Formula  Symmetry  Method  Predicted bandgap energy [eV]
Tl3La2CeS6  C2/m, monoclinic  ML-DFT-HSE06  2.82
ZrPd2Si2  I4/mmm, tetragonal  ML-DFT-HSE06  0.00
La12Sn3TcO24  R-3, rhombohedral  ML-DFT-HSE06  2.08
MgTl10Sb3F23  P-3m1, trigonal  ML-GW (G₀W₀@r2SCAN)  5.29
BaZnGaF7  P21/c  ML-DFT-HSE06  7.40
Cs2AuH  Cmcm, orthorhombic  ML-DFT-HSE06  0.72
Gd4Cr4PtO20  C2/m  ML-DFT-HSE06  2.71
AgRhSiS4  Imma, orthorhombic  ML-DFT-HSE06  1.82
Na3H18C9Br2N12Cl  Pnma, orthorhombic  ML-DFT-HSE06  6.00
Y4Si2TeSe3  P1  ML-DFT-HSE06  0.00
Cs2KGaP2  Ibam, orthorhombic  ML-DFT-HSE06  1.82
Ba8BiP7  F-43m  ML-DFT-HSE06  1.11
Na2LiBe2F7  P-421m  ML-DFT-HSE06  9.63
Cs6Ce4ScCrTe12  Cm, monoclinic  an ML model of an optimally tuned hybrid with spin-orbit coupling  1.77
YCu2Ag2Ru14  P-3m1, trigonal  ML-DFT-HSE06  0.00
Mn7ZnN2  P4/mmm, tetragonal  ML-DFT-HSE06  0.00